Learned estimates of DFT results (not first-principles results):

ML-r²SCAN run on CdTiB2O6 [R-3], neutral oxygen vacancy defect, under oxygen-rich conditions finished: formation enthalpy = 5.78 eV
ML-r²SCAN run on Ti8CO4 [P-4m2], neutral carbon vacancy defect, under carbon-rich conditions finished: formation enthalpy = 1.77 eV
ML-r²SCAN run on CdGeO3 (cadmium metagermanate) [C2/c], neutral oxygen vacancy defect, under oxygen-rich conditions finished: formation enthalpy = 3.29 eV
ML-r2SCAN+rVV10 run on AgRbF2 [Cmcm], neutral fluorine vacancy defect, under fluorine-rich conditions finished: formation enthalpy = 4.23 eV
ML-r²SCAN run on RaGdIn2O5 [P3m1], neutral O vacancy, O-rich finished: formation enthalpy = 3.59 eV
ML-r²SCAN run on RuS2 (ruthenium disulfide) [Pnma], neutral ruthenium vacancy defect, under ruthenium-rich conditions finished: formation enthalpy = 2.90 eV
ML-r²SCAN run on ZnGa2GeAsP3 [Cm], neutral As vacancy, As-rich finished: formation enthalpy = 3.01 eV
ML-r²SCAN run on SnSrSb [P6_3/mmc], neutral strontium vacancy defect, under strontium-rich conditions finished: formation enthalpy = 3.09 eV
ML-r²SCAN run on Ag3ScSe3 [P21/m], neutral Se vacancy, Se-rich finished: formation enthalpy = 1.59 eV
ML-r2SCAN+rVV10 run on C15H21BrO2 [P2_1], neutral carbon vacancy defect, under carbon-rich conditions finished: formation enthalpy = 0.20 eV
ML-r²SCAN run on Cu3TlCd2O6 [C2/m], neutral Tl vacancy, Tl-rich finished: formation enthalpy = 3.93 eV
ML-r²SCAN run on LuSb6AsPdRh9 [I-4m2], neutral arsenic vacancy defect, under arsenic-rich conditions finished: formation enthalpy = 2.14 eV
ML-r²SCAN run on BaFeGe [P-3m1], neutral Fe vacancy, Fe-rich finished: formation enthalpy = 0.30 eV
ML-r2SCAN+rVV10 run on Al4ZrBa4Te8Se4 [Pbam], neutral selenium vacancy defect, under selenium-rich conditions finished: formation enthalpy = 3.32 eV
ML-r²SCAN run on AcGd3Y4Hg4Ru2 [C2/m], neutral Ru vacancy, Ru-rich finished: formation enthalpy = 1.22 eV
ML-r2SCAN+rVV10 run on MnLuCsSe3 [Cmcm], neutral manganese vacancy defect, under manganese-rich conditions finished: formation enthalpy = 2.65 eV
ML-r²SCAN run on Sc3MgLi4CO4 [P1], neutral oxygen vacancy defect, under oxygen-rich conditions finished: formation enthalpy = 6.92 eV
ML-r²SCAN run on SnTi3O8 [P-1], neutral O vacancy, O-rich finished: formation enthalpy = 3.72 eV
ML-r²SCAN run on Ba2PN3 [C2/c], neutral N vacancy, N-rich finished: formation enthalpy = 3.00 eV
ML-r²SCAN run on ThHfC2 [R-3m], neutral C vacancy, C-rich finished: formation enthalpy = 0.29 eV
ML-r2SCAN+rVV10 run on Rh8Sn21Sr21Ba4 [C2/m], neutral rhodium vacancy defect, under rhodium-rich conditions finished: formation enthalpy = 0.58 eV
ML-r²SCAN run on KLa(NH2)4 [C2/c], neutral N vacancy, N-rich finished: formation enthalpy = 1.41 eV
ML-r²SCAN run on Nb12Zr2N [P4mm], neutral nitrogen vacancy defect, under nitrogen-rich conditions finished: formation enthalpy = 3.62 eV
ML-r²SCAN run on Ta3Al2C [P4132], neutral Ta vacancy, Ta-rich finished: formation enthalpy = 3.57 eV
ML-r²SCAN run on åkermanite (dicalcium magnesium disilicate), neutral oxygen vacancy defect, under oxygen-rich conditions finished: formation enthalpy = 5.74 eV
ML-r²SCAN run on V2GeBi [P63/mmc], neutral Bi vacancy, Bi-rich finished: formation enthalpy = 1.81 eV
ML-r2SCAN+rVV10 run on CoAsS (cobalt sulfarsenide) [P2_1/c], neutral arsenic vacancy defect, under arsenic-rich conditions finished: formation enthalpy = 2.84 eV
ML-r²SCAN run on LaCuGe [I41md], neutral Cu vacancy, Cu-rich finished: formation enthalpy = 0.59 eV
ML-r²SCAN run on Cr2CuN3 [P-3m1], neutral nitrogen vacancy defect, under nitrogen-rich conditions finished: formation enthalpy = 0.52 eV
ML-r²SCAN run on Nb3WIr4 [Pmmm], neutral Ir vacancy, Ir-rich finished: formation enthalpy = 3.12 eV
ML-r²SCAN run on Sn7Ir5 [I4mm], neutral tin vacancy defect, under tin-rich conditions finished: formation enthalpy = 2.00 eV
ML-r²SCAN run on Al4Ti2C5 [R-3m], neutral titanium vacancy defect, under titanium-rich conditions finished: formation enthalpy = 6.98 eV